Neural-network predictions for possibly hypothetical materials (not first-principles results):

With ML-r2SCAN+U, we obtain for the Eu8Ho7RuO24(201) surface [P-1] (remark: 4f levels left out) an IP of 4.74 eV.
Calculations on the (100) surface of Tl2YP2S7 [Pmn21] with ML-r2SCAN+rVV10 yield an IP of 5.75 eV.
Calculations on the (211) surface of Ag2HgGeS4 [I-42m] with ML-r2SCAN yield an IP of 5.76 eV.
With ML-r2SCAN, we obtain for the (110) surface of Tm2Ge2O7 [Fd-3m] (remark: 4f levels left out) an IP of 5.61 eV.
With ML-r2SCAN, we obtain for the KCaCdAlS4(010) surface [Pc] an IP of 5.28 eV.
Calculations on the (0001) surface of CeOF2 [P63/mmc] with ML-r2SCAN+rVV10 yield an IP of 8.45 eV.
With ML-r2SCAN, we obtain for the CaBrF(001) surface [P4/nmm] an IP of 7.90 eV.
Calculations on the SiSeS(10-1) surface [C2/m] with ML-r2SCAN yield an IP of 6.18 eV.
Calculations on the NaGeSi2As3(11-22) surface [P63/m] with ML-r2SCAN+rVV10 yield an IP of 4.76 eV.
Calculations on the Na3AsMoO5(2-11) surface [P-1] with ML-r2SCAN+rVV10 yield an IP of 3.43 eV.
Calculations on the (01-15) surface of Sr3Ta2O8 [R-3] with ML-r2SCAN+rVV10 yield an IP of 6.09 eV.
With ML-r2SCAN, we obtain for the Al6SiC2O15(001) surface [P21/m] an IP of 7.78 eV.
Calculations on the (001) surface of MgCa2O3 [Immm] with ML-r2SCAN yield an IP of 4.33 eV.
Calculations on the Rb3LaSe3(001) surface [P21/m] with ML-r2SCAN+rVV10 yield an IP of 3.04 eV.
Calculations on the Ba2BiInSe5(110) surface [Cmc21] with ML-r2SCAN+rVV10 yield an IP of 5.10 eV.
Calculations on the Ba3MgHf6Ta2O21(11-22) surface [P63/mcm] with ML-r2SCAN yield an IP of 6.20 eV.
With ML-r2SCAN, we obtain for the LaNbO4(010) surface [Cmcm] an IP of 6.98 eV.
With ML-r2SCAN, we obtain for the MgSbI5(010) surface [P21/c] an IP of 6.42 eV.
With ML-r2SCAN+rVV10, we obtain for the MgGeBr4(0001) surface [R-3m] an IP of 6.60 eV.
With ML-r2SCAN+rVV10, we obtain for the KSbOS(010) surface [Cmcm] an IP of 4.36 eV.
Calculations on the LiVSe3(0001) surface [R-3] with ML-r2SCAN+rVV10 yield an IP of 5.73 eV.
Calculations on the SrZn2AlO4F(411) surface [I4/mcm] with ML-r2SCAN yield an IP of 5.66 eV.
Calculations on the Gd6O7Se2(01-16) surface [P-3m1] with ML-r2SCAN yield an IP of 4.61 eV.
With ML-r2SCAN, we obtain for the (30-1) surface of NaCdAlP2 [P2/m] an IP of 4.41 eV.